| Crystal | Space group | Theory | Result |
|---|---|---|---|
| SiGa3 | Pm-3m | ML-r²SCAN | intensity reflection coefficient at 633 nm 89.0 % |
| dirubidium chromate | Pnma | ML-r²SCAN | ω_max 975 cm^-1 |
| SrRa5O6 | C2/m | ML-r²SCAN | average volume per atom 22.1 Å3/atom |
| Al10HfSr | Pmmm | ML-r²SCAN | ε1 at 633 nm -12.0 |